Surrogate-model predictions for materials that may not exist.

ML-r²SCAN run on tetragonal ZrBe2SiP4 in I-42m, (111) facet finished: surface energy = 0.92 J/m2